Machine-learning estimates, not calculations

{"formula": "α-Al2O3", "sg": "R-3c", "case": "Si_Al-Cu_i pair", "xc": "estimated HSE06", "remark": "shallow levels aren't counted", "ε(+3/+2) − E_V [eV]": 2.28}